Surrogate-model predictions

{"compound": "wurtzite GaN", "space_group": "P63mc", "system": "Na on Ga's site next to Si on Ga's site", "method": "ML-HSE06", "complex binding energy for neutral pair from neutral constituents (> 0 is attractive) [eV]": 3.44}